Estimates, from a fitted model

ML-estimated bandgap [electron volts]:
NNb2O5Yb | 2.5
Br7Cs2K2Y | 5.4
BCaClO2 | 6.8
TmP0.5Te0.5S | 1.1
CsGd0.8Nd0.2ZnS3 | 3.6
Mn0.95Ni0.05In2PbS5 | 1.4
P4Sn3 | 0.9
CaMnSO | 2.8
Mg2Ge0.5Si0.5 | 0.75
I6PrRb3 | 3.6
NaTlSe2 | 1.5
GaP0.74Sb0.26 | 1.7
CsDy1.5Sc0.5Ag3Te5 | 1.0
Cu1.6Zn1.21Cd0.04Sn0.98Se4 | 1.1
Se3TiZn | 0.64
CsCu3O6Sn2 | 2.0
AgBr4GaO12 | 3.2
EuBi2O4 | 1.7
Mg0.41Mn0.59SiN2 (Pna21) | 3.7
MnO7V2 | 1.6
WSe1.1Te0.9 | 1.2
SnSe1.96Ni0.04 | 1.1
N0.04C35.96H30O6 | 2.1
Sc1.9V0.1SO2 | 2.9